Rough figures, taken from calculations and perturbed at random

With approximate hybrid DFT (HSE06), we obtain for Al on Hf's site next to a vacancy of O in HfO2 (space group Pca21) a transition level ε(0/−) measured from the VBM of 4.48 eV.
Calculations on diffusion of Pt-site Ti via Pt vacancies in Pt (space group Fm-3m) (fcc) with approximate DFT (r2SCAN) (remark: The lowest form has the vacancy as far from the guest as the definition allows, so they may repel, and be kept together only by the definition) yield a migration barrier for 3D percolation of 1.78 eV.
With approximate hybrid DFT (HSE06), we obtain for a vacancy–vacancy defect pair (V_S–V_S) in tungstenite (S2W) (space group P6_3/mmc) a binding energy (Fermi energy at mid-gap, isolated defects minus complex) of 0.18 eV.
Calculations on Fe migration by the interstitial mechanism in GaN (space group P63mc) (wurtzite, charge +2, unpaired electrons: 4) with approximate hybrid DFT (HSE06) yield an E_mig within the (0 0 1) plane of 0.97 eV.
Calculations on a W–Hf defect pair (W_In–Hf_In) in bixbyite In2O3 with approximate hybrid DFT (HSE06) yield a binding energy (neutral pair from neutral constituents, isolated defects minus complex) of -1.14 eV.
With approximate hybrid DFT (HSE06), we obtain for Ga on Al's site next to N on O's site in θ-Al2O3 (space group C2/m) a binding energy (Ga_Al[0] + N_O[−] → (Ga_Al-N_O)[−], isolated defects minus complex) of 0.49 eV.
With approximate DFT (r2SCAN), we obtain for interstitial Cu diffusion in MgO (space group Fm-3m) (rock-salt, q=+1) a migration barrier for 3D percolation of 0.27 eV.
With approximate hybrid DFT (HSE06), we obtain for a vacancy–C defect pair (V_O–C_O) in monoclinic O2Zr (space group P2_1/c) (remark: C_O–v_O(+8) is lower with its parts further apart; the host may rearrange around C_O–v_O(+8); C_O–v_O(+8) may not be converged; C_O–v_O(+6) may not be converged) a transition level ε(8+/6+) measured from the VBM of 1.85 eV.
Calculations on a vacancy of Te next to interstitial H in ZnTe (space group F-43m) with approximate hybrid DFT (HSE06) (remark: the host may rearrange around v_Te–H_i(-1); v_Te–H_i can rearrange into a lower defect; v_Te can rearrange into a lower defect) yield a binding energy (V_Te[0] + H_i[−] → (V_Te-H_i)[−], isolated defects minus complex) of 1.49 eV.
Calculations on N migration by the interstitial mechanism in SrTiO3 (space group I4/mcm) (tetragonal, charge +3) with approximate DFT (r2SCAN) yield an E_mig within the (0 0 1) plane of 0.46 eV.
Calculations on a Zn–Mg defect pair (Zn_Ga–Mg_Ga) in monoclinic Ga2O3 with approximate hybrid DFT (HSE06) (remark: the host may rearrange around Mg_Ga–Zn_Ga(+1)) yield a transition level ε(+/0) measured from the VBM of 1.04 eV.
With approximate hybrid DFT (HSE06), we obtain for a H–F defect pair (H_i–F_S) in 2H-MoS2 (space group P6_3/mmc) a binding energy (Fermi energy at the conduction band edge, isolated defects minus complex) of 1.24 eV.
Calculations on a Mg–F defect pair (Mg_Si–F_C) in 4H-CSi (space group P6_3mc) with approximate hybrid DFT (HSE06) yield a binding energy (neutral pair from neutral constituents, isolated defects minus complex) of 5.68 eV.
With approximate hybrid DFT (HSE06), we obtain for a vacancy–F defect pair (V_Si–F_O) in α-quartz O2Si (remark: the host may rearrange around v_Si(-2)) a binding energy (F_O[+] + V_Si[2−] → (F_O-V_Si)[−], isolated defects minus complex) of 5.72 eV.
With approximate hybrid DFT (HSE06), we obtain for a H–F defect pair (H_i–F_O) in cubic O3Y2 (space group Ia-3) a binding energy (neutral pair from neutral constituents, isolated defects minus complex) of 4.16 eV.
With approximate hybrid DFT (HSE06), we obtain for interstitial N diffusion in AsB (space group F-43m) (zinc-blende, q=+1) a migration barrier for 3D percolation of 2.17 eV.
Calculations on a Ni–Se defect pair (Ni_i–Se_Si) in diamond cubic Si (space group Fd-3m) with approximate hybrid DFT (HSE06) yield a binding energy (neutral pair from neutral constituents, isolated defects minus complex) of 0.14 eV.
With approximate DFT (r2SCAN), we obtain for interstitial Mo diffusion in SeZn (space group F-43m) (zinc-blende, q=+1, unpaired electrons: 1) (remark: The search reached its limit of time before it had tried every likely hop, so a lower path is likelier than usual; If the spin changes on the way, to 3 unpaired electrons, the barrier in r2SCAN could be as low as 0.98 eV; If the spin changes on the way, to 5 unpaired electrons, the barrier in r2SCAN could be as low as 0.67 eV) a migration barrier for 3D percolation of 1.23 eV.
Calculations on interstitial Cr diffusion in N2OSi2 (space group Cmc2_1) (orthorhombic, q=+1, unpaired electrons: 5) with approximate hybrid DFT (HSE06) yield a migration barrier along [0 0 1] of 0.62 eV.
Calculations on a vacancy–Si defect pair (V_Zr–Si_Hf) in ordered Hf0.5Zr0.5O2 (space group Pc) (alloy with ordered site occupancy) with approximate hybrid DFT (HSE06) (remark: Si_Hf–v_Zr(0) can rearrange into a lower defect; the host may rearrange around Si_Hf–v_Zr(0); Si_Hf–v_Zr can rearrange into a lower defect; v_Zr(0) can rearrange into a lower defect; the host may rearrange around v_Zr(0); v_Zr can rearrange into a lower defect) yield a binding energy (neutral pair from neutral constituents, isolated defects minus complex) of 0.78 eV.
Calculations on interstitial Na diffusion in Al5O12Y3 (space group Ia-3d) (garnet, q=+1) with approximate DFT (r2SCAN) yield a migration barrier along [1 -1 1] of 0.74 eV.
Calculations on C on N's site next to O on N's site in wurtzite AlN (space group P63mc) with approximate hybrid DFT (HSE06) yield a binding energy (neutral pair from neutral constituents, isolated defects minus complex) of 4.46 eV.
Calculations on interstitial P diffusion in OZn (space group P6_3mc) (wurtzite, q=+5) with approximate DFT (r2SCAN) (remark: r2SCAN's barrier changed by +0.45 eV from the smaller supercell to the larger, so it may not be converged in the cell's size; In r2SCAN another form that isn't compact lies up to 0.2 eV below the one that the barrier counts from) yield a migration barrier for 3D percolation of 2.54 eV.
Calculations on an O–O defect pair (O_N–O_N) in h-BN (space group P6_3/mmc) with approximate hybrid DFT (HSE06) yield a binding energy (neutral pair from neutral constituents, isolated defects minus complex) of 2.04 eV.
Calculations on a H–Mg defect pair (H_i–Mg_Si) in β-N4Si3 with approximate hybrid DFT (HSE06) yield a binding energy (Fermi energy at the valence band edge, isolated defects minus complex) of 0.86 eV.
With approximate hybrid DFT (HSE06), we obtain for a H–Sr defect pair (H_i–Sr_La) in A-La2O3 a binding energy (Sr_La[−] + H_i[+] → (Sr_La-H_i)[0], isolated defects minus complex) of 0.29 eV.
Calculations on Zn on In's site next to interstitial H in zinc-blende InP (space group F-43m) with approximate hybrid DFT (HSE06) yield a binding energy (Zn_In[−] + H_i[+] → (Zn_In-H_i)[0], isolated defects minus complex) of 0.74 eV.
With approximate hybrid DFT (HSE06), we obtain for a vacancy of Ge next to a vacancy of O in rutile GeO2 (space group P42/mnm) (remark: v_Ge–v_O(-4) may not be converged; v_Ge–v_O can rearrange into a lower defect; at or just beyond a band edge in HSE06) a transition level ε(2−/4−) measured from the VBM of 4.61 eV.
With approximate hybrid DFT (HSE06), we obtain for a vacancy–S defect pair (V_Ga–S_As) in cubic AsGa (remark: v_Ga can rearrange into a lower defect) a binding energy (S_As[+] + V_Ga[2−] → (S_As-V_Ga)[−], isolated defects minus complex) of 1.76 eV.
With approximate hybrid DFT (HSE06), we obtain for a La–Al defect pair (La_Hf–Al_Si) in hafnon (HfO4Si) (remark: Al_Si–La_Hf can rearrange into a lower defect) a binding energy (neutral pair from neutral constituents, isolated defects minus complex) of 0.14 eV.